a-Zn0.71Hf0.29O0.756N0.356 was studied in ML-r²SCAN+rVV10 (remark: a learned potential made the glass), where its Young's modulus equals 111 GPa.

MgZnSn2As4 (102) (I-42m) was studied in ML-r²SCAN+rVV10, where its ionization energy equals 5.2 eV.